Crystal, Space group, Case, Method, Result
Ba2MnTeSe2(121) surface, Pnma, -, ML-RPBE, N adsorption energy (RPBE) 1.91 eV
Ba5Ga3(112) surface, I4/mcm, -, "ML-BEEF-vdW, on RPBE's structures", energy of adsorption Ead of hydrogen at the BEEF-vdW level -0.55 eV
NdBiSe, P213, (210) surface, ML-RPBE, O adsorption energy (RPBE) -0.31 eV
Ca6In5Ga(100) surface, Cmmm, -, ML-RPBE, ΔE_ads(OH) at the RPBE level -1.69 eV
Zr3Ge(110) surface, P42/n, -, ML-r2SCAN, r²SCAN ΔE_ads(H) -1.08 eV
La6Co2Ni(10-12) surface, P-31m, -, ML-r2SCAN, r²SCAN ΔE_ads(H) -0.81 eV
YPd2In2(001) surface, P4/nmm, -, ML-RPBE, C adsorption energy (RPBE) 3.10 eV
BaMgNi(001) surface, P4/nmm, -, ML-RPBE, H adsorption energy (RPBE) -0.34 eV
Ti2Mn28Nb35Ni3Bi3(001) surface, Amm2, -, ML-RPBE, C adsorption energy (RPBE) 1.37 eV
In2CuTe2As(100) surface, Pmm2, -, ML-RPBE, H adsorption energy (RPBE) 0.39 eV
BaRhAgInSn(211) surface, P4/nmm, -, ML-RPBE, ΔE_ads(CO) at the RPBE level -1.58 eV
TiMo2W2C(10-11) surface, P3, -, an ML model of the study of adsorption in HSE06+D4 (starting from r2SCAN's structures), E_ads(O) from HSE06+D4 -2.60 eV
Zn5Al(11-24) surface, P63/mmc, -, ML-r2SCAN, r²SCAN ΔE_ads(S) -1.28 eV
CrAgAl2(102) surface, Pm, -, ML-r2SCAN, r²SCAN ΔE_ads(Cl) -1.56 eV
NaZn3C7(0001) surface, R-3m, -, an ML model of the study of adsorption in HSE06+D4 (starting from r2SCAN's structures), E_ads(S) from HSE06+D4 -0.11 eV
LiCu3(110) surface, Pm-3m, -, ML-r2SCAN, r²SCAN ΔE_ads(C) 3.07 eV
LiZrGa(001) surface, P4/nmm, -, an ML model of the study of adsorption in HSE06 (starting from r2SCAN+rVV10's structures), E_ads(H) from HSE06 -0.17 eV
ScCuSi(10-12) surface, P63/mmc, -, ML-RPBE, H adsorption energy (RPBE) -0.81 eV
K2Mo6N9, P-62m, (10-10) surface, ML-RPBE, N adsorption energy (RPBE) -0.13 eV
TaCoBC(001) surface, P4/nmm, -, ML-RPBE, O adsorption energy (RPBE) 0.10 eV
TaNiB(210) surface, Pnma, -, ML-RPBE, C adsorption energy (RPBE) 1.80 eV
Pt2GaGe2, P-3m1, (0001) surface, ML-RPBE, ΔE_ads(CO) at the RPBE level -0.30 eV
Sc5Se7(010) surface, C2/m, -, ML-RPBE, N adsorption energy (RPBE) 0.23 eV
ZnIn2GeP4(102) surface, I-42m, -, an ML model of the study of adsorption in HSE06+D4 (starting from r2SCAN's structures), CO adsorption energy (HSE06+D4) -0.54 eV
BaRhSn, P213, (110) surface, an ML model of the study of adsorption in HSE06+D4 (starting from r2SCAN's structures), E_ads(H) from HSE06+D4 -0.65 eV
CrWNi(111) surface, P4/nmm, -, an ML model of the study of adsorption in HSE06+D4 (starting from r2SCAN's structures), E_ads(N) from HSE06+D4 -2.13 eV
Hf3Sc4Co4SiB5(11-20) surface, P3, -, ML-RPBE, O adsorption energy (RPBE) -2.69 eV
SrZrP2(100) surface, I41/amd, -, ML-r2SCAN, r²SCAN ΔE_ads(F) -1.15 eV
Cr5Ir6Si(103) surface, Immm, -, ML-RPBE, ΔE_ads(OH) at the RPBE level -0.65 eV
MgSiO3(001) surface, P21, -, an ML model of the study of adsorption in HSE06 (starting from r2SCAN's structures), E_ads of H2O (HSE06) -1.05 eV
Sc4ZrN2, Cmc21, (010) surface, an ML model of the study of adsorption in HSE06 (starting from r2SCAN's structures), E_ads(H) from HSE06 -1.27 eV
NbMoGaC(10-10) surface, P-3m1, -, an ML model of the study of adsorption in HSE06+D4 (starting from r2SCAN+rVV10's structures), E_ads(H) from HSE06+D4 -0.54 eV